Predictions of a model fitted to DFT for possibly hypothetical materials (not calculations)

With ML-r²SCAN, we obtain for Ca3Al33Ni3Ru3Pb in Cm a bare plasma frequency ωpl of 2.8 eV.